These calculated values have been blurred a little, so none is exact

At the approximate DFT-HSE06 level, the carbon–boron complex (C(i)–B(C)) in 4H-SiC in No. 186 (remark: B_C–C_i(+1) has rearranged away from the named sites) shows a binding energy (positive if they attract) (Fermi level at mid-gap) of 2.95 eV. At the approximate DFT-HSE06 level, C on N's site next to Si on B's site in BN in F-43m shows a binding energy (positive if they attract) (Fermi level at the conduction band's bottom) of 0.3 eV. According to approximate DFT-HSE06, the niobium–carbon complex (Nb(Hf)–C(O)) in monoclinic HfO2 has a transition level above valence band (+2/-1) of 2.35 eV. According to approximate DFT-HSE06, the fluorine–iron complex (F(i)–Fe(Ga)) in alpha-GaN (remark: Fe_Ga–F_i(+1) can rearrange into a lower defect; Fe_Ga–F_i can rearrange into a lower defect) has a transition level above valence band (+1/0) of 0.47 eV. According to approximate DFT-HSE06, Cl on O's site next to Ta on Zr's site in monoclinic ZrO2 in P21/c has a binding energy (positive if they attract) (Cl_O(+1) + Ta_Zr(0) → Cl_O–Ta_Zr(+1)) of 0.48 eV. According to approximate DFT-HSE06, the nitrogen–molybdenum complex (N(O)–Mo(In)) in c-In2O3 (remark: the host may rearrange around Mo_In–N_O(+7); Mo_In–N_O(+7) may not be converged) has a binding energy (positive if they attract) (Mo_In(+3) + N_O(+4) → Mo_In–N_O(+7)) of -3.4 eV. At the approximate DFT-HSE06 level, the sodium–carbon complex (Na(i)–C(Si)) in diamond cubic Si in No. 227 (remark: the host may rearrange around C_Si–Na_i(-1)) shows a transition level below conduction band (+1/-1) of 0.19 eV. At the approximate DFT-HSE06 level, the hydrogen–boron complex (H(i)–B(Ge)) in zinc-blende SiGe in No. 216 (an ordered alloy) shows a transition level above valence band (0/-2) of 1 eV. According to approximate DFT-HSE06, zirconium hopping between interstitial positions in Cd1 Te1 in No. 216 (zinc-blende, q=+4) has a migration barrier (in all three dimensions) of 1.91 eV. According to approximate DFT-HSE06, tin hopping between interstitial positions in Al2 O3 in No. 167 (corundum, q=0) (remark: In r2SCAN a form with the displaced host atom further from the guest, or the host further rearranged, lies up to 0.4 eV below the lowest compact form) has a migration barrier (in all three dimensions) of 2.28 eV. According to approximate DFT-HSE06, the zinc–lithium complex (Zn(Ga)–Li(Ga)) in beta-Ga2O3 in No. 12 (remark: the host may rearrange around Li_Ga–Zn_Ga(+1)) has a transition level above valence band (+1/0) of 1.53 eV. According to approximate DFT-HSE06, Sr on La's site next to a vacancy of La in hexagonal La2O3 in P-3m1 (remark: the host may rearrange around Sr_La–v_La(-2)) has a transition level above valence band (-2/-4) of 1.57 eV. At the approximate DFT-HSE06 level, the boron–arsenic complex (B(Ga)–As(Ga)) in zinc-blende GaAs in No. 216 shows a transition level below conduction band (+1/0) of 0.55 eV. According to approximate DFT-HSE06, tantalum hopping between interstitial positions in Se1 Zn1 in No. 216 (zinc-blende, q=+2, unpaired electrons: 3) (remark: If the spin changes on the way, to 1 unpaired electrons, the barrier in r2SCAN could be as low as 1.30 eV) has a migration barrier (in all three dimensions) of 1.6 eV. At the approximate DFT-r2SCAN level, Li migration by the vacancy mechanism in MgO in Fm-3m (rock-salt, on Mg's site, paired with a vacancy of Mg, charge -3) (remark: The guest and the vacancy have formal charges of one sign, so they may repel, and be kept together only by the definition) shows a migration barrier (in all three dimensions) of 1.25 eV. According to approximate DFT-HSE06, Y on Al's site next to Zn on Al's site in wurtzite AlN in P63mc has a binding energy (positive if they attract) (between neutral defects) of 0.55 eV. According to approximate DFT-HSE06, the hydrogen–vacancy complex (H(i)–v(C)) in diamond (C) has a binding energy (positive if they attract) (between neutral defects) of 6.2 eV. According to approximate DFT-r2SCAN, magnesium hopping between interstitial positions in Cu2 O1 in No. 224 (cuprite, q=+2) (remark: The lowest form's or the saddle's largest moves, in the smaller cell and then in HSE06, add up to over 0.8 Å, so HSE06's value is less sure) has a migration barrier (in all three dimensions) of 0.17 eV. At the approximate DFT-HSE06 level, the fluorine–fluorine complex (F(S)–F(S)) in 2H-MoS2 in No. 194 shows a binding energy (positive if they attract) (F_S(-1) + F_S(0) → F_S–F_S(-1)) of 0.18 eV. According to approximate DFT-r2SCAN, Li migration by the interstitial mechanism in BeO in P63mc (wurtzite, charge +1) has a migration barrier (within the (0 0 1) plane) of 1.29 eV. According to approximate DFT-HSE06, Zn on Sn's site next to interstitial H in rutile SnO2 in P42/mnm has a binding energy (positive if they attract) (Zn_Sn(-2) + H_i(+1) → Zn_Sn–H_i(-1)) of 1.24 eV. At the approximate DFT-HSE06 level, As on Si's site next to Zr on Si's site in alpha-quartz SiO2 in P3221 shows a binding energy (positive if they attract) (As_Si(+1) + Zr_Si(0) → As_Si–Zr_Si(+1)) of 0.31 eV. At the approximate DFT-HSE06 level, a vacancy of N next to a vacancy of Si in β-Si3N4 in P63/m (remark: v_Si can rearrange into a lower defect) shows a binding energy (positive if they attract) (v_N(+1) + v_Si(0) → v_N–v_Si(+1)) of 3.57 eV. According to approximate DFT-HSE06, Al on Si's site next to B on Si's site in Si2N2O in Cmc21 has a binding energy (positive if they attract) (Fermi level at mid-gap) of -0.75 eV. At the approximate DFT-HSE06 level, Ga on Zn's site next to N on O's site in InGaZnO4 in P2/m (an ordered alloy) shows a binding energy (positive if they attract) (Fermi level at mid-gap) of -0.1 eV. At the approximate DFT-HSE06 level, Sn on Ge's site next to interstitial F in diamond-cubic Ge in Fd-3m shows a binding energy (positive if they attract) (Sn_Ge(0) + F_i(-1) → Sn_Ge–F_i(-1)) of -0.08 eV. At the approximate DFT-HSE06 level, the silicon–copper complex (Si(Zn)–Cu(Zn)) in wurtzite ZnO in No. 186 shows a transition level above valence band (+2/+1) of 1.29 eV. At the approximate DFT-HSE06 level, the lanthanum–lanthanum complex (La(Hf)–La(Hf)) in Hf1 O4 Zr1 in No. 7 (an ordered alloy) (remark: La_Hf–La_Hf(-2) can rearrange into a lower defect; La_Hf–La_Hf can rearrange into a lower defect) shows a binding energy (positive if they attract) (Fermi level at mid-gap) of -0.32 eV.